WCsCl6 (space group C2/c) was studied in ML-r2SCAN+U+rVV10 shifted to the HSE06 gap, where its birefringence Δn at long wavelengths equals 0.05.

HgCo2O4 (space group C2/m) was studied in ML-r²SCAN, where its energy separation ΔE to the next valence band equals 0.14 eV.

Within ML-r²SCAN, FeNiCuAs2 (space group I-4m2) is found to have a perceptual lightness L* of 79.

Within ML-r²SCAN, Sb2MoO6 (space group Pc) (absolute temperature 300 K) is found to have a phonon frequency below which 90% of the heat is carried of 277 cm⁻¹.

Within ML-r²SCAN, CaLaNi2Al4 (space group Amm2) is found to have a minimum plasma frequency of 3.2 eV.

V_Se^0 in ScSbSe3 (space group Pnma) was studied in ML-HSE06+D3, where its vacancy-induced Δμ_tot equals 0.00 Bohr magnetons.

Ba2NiGa3 (space group Cm) was studied in ML-r²SCAN, where its mean atomic volume equals 26 Å3/atom.

HoNiSb(110) on top of BeSiN2(100) was studied in ML-r2SCAN+rVV10, where its shortest nearest-neighbor distance across the interface equals 2.1 angstrom.

SbOF (space group P21/c) was studied in ML-HSE06, where its estimated energy gap including spin-orbit interaction equals 4.5 eV.

Within ML-r2SCAN+U+rVV10, Pb7Se16 (space group P2_1/c) is found to have a Poisson's ratio of 0.29.

Zn2SbV3O8 (space group R-3) was studied in ML-r2SCAN+U and HSE06, where its ionic permittivity equals 9.

Within ML-r2SCAN+rVV10 with HSE06 band edges, Ba on Cd's site in BaCd2As2 (space group P-3m1) (in the growth that favours it most) (remark: further charges may be stable) is found to have a formation energy (charge +1, Fermi level at VBM) of 2.0 eV.

V_O^0 in Hf3Rb3Sb3P6O29 (space group P2_1) was studied in ML-r²SCAN, where its vacancy-induced Δμ_tot equals 0.00 Bohr magnetons.

zinc zirconium hafnium oxide glass (Zr/(Zn+Zr+Hf) = 0.06, Hf/(Zn+Zr+Hf) = 0.05) was studied in ML-r2SCAN+rVV10 (remark: a learned potential made the glass), where its mean cationic coordination number ⟨CN⟩ equals 4.3.

CrSrBi2O6 (space group R3) was studied in ML-r2SCAN+U, where its zero-point vibrational energy equals 53 meV/atom.

Within ML-r²SCAN, LaSb2PdPt (space group C2/c) is found to have a C11 of 141 GPa.